ML-HSE06 hybrid DFT gives Lu₆Cu₅Mo₁₂Se₂₈ (P6̄m2) a predicted band gap Eg of 0.4 eV.